Output of a DFT surrogate for known or invented materials (not calculations)

1. CaRh2Ta2O (No. 216): ML-r2SCAN ω_p 3.1 eV